These calculated values have been blurred a little, so none is exact.

Our approximate PBE0 estimate of the transition level above valence band (0/-2) for an Al-for-Si substitution paired with an interstitial H atom in hafnium orthosilicate (I41/amd) is 5.5 eV.
What does approximate hybrid DFT (HSE06) give for the transition level above valence band (0/-1) of Fe on Ga's site next to interstitial N in wurtzite GaN (P63mc)? 2.16 eV.
If you need the transition level above valence band (0/-1) for an In-for-Hf substitution paired with a Ti-for-Hf substitution in monoclinic hafnia (P21/c), approximate PBE0 gives about 0.9 eV.
Here the transition level above valence band (-2/-3) for C on O's site next to Ga on Si's site in alpha-quartz SiO2 (P3221) (remark: C_O–Ga_Si(-3) may not be converged; C_O–Ga_Si can rearrange into a lower defect) is given by approximate hybrid DFT (HSE06) as 6.7 eV.
Note that the approximate DFT (r2SCAN) transition level above valence band (0/-1) for a missing O atom in quartz (silicon dioxide) (P3221) is 7.5 eV.
The transition level above valence band (-1/-2) that approximate PBE0 assigns to a Ba-for-Hf substitution paired with a W-for-Hf substitution in monoclinic hafnia (P21/c) is about 5.05 eV.
For Mg on B's site next to Mg on B's site in h-BN (P63/mmc) (remark: Mg_B–Mg_B(+2) can rearrange into a lower defect; the host may rearrange around Mg_B–Mg_B(+2); the host may rearrange around Mg_B–Mg_B(+1); Mg_B–Mg_B can rearrange into a lower defect), the transition level above valence band (+2/+1) at the approximate DFT (r2SCAN) level of theory is about -0.40 eV.
For a Sn-for-Si substitution paired with an interstitial Na atom in quartz (silicon dioxide) (P3221), the transition level above valence band (+1/0) at the approximate DFT (r2SCAN) level of theory is about 4.3 eV.
Approximate PBE0 puts the transition level above valence band (+2/0) for a missing O atom in IGZO (P2/m, alloy with ordered site occupancy) at 2.98 eV.
Next is a Ti-for-Hf substitution paired with a missing Hf atom in o-hafnia (Pca21) (remark: Ti_Hf–v_Hf(-5) may not be converged; Ti_Hf–v_Hf(-6) may not be converged; Ti_Hf–v_Hf can rearrange into a lower defect), where approximate hybrid DFT (HSE06) puts the transition level above valence band (-5/-6) at about 5.68 eV.
For an aluminum–arsenic divacancy in aluminum arsenide, the transition level above valence band (0/-2) at the approximate DFT (r2SCAN) level of theory is about 1.3 eV.
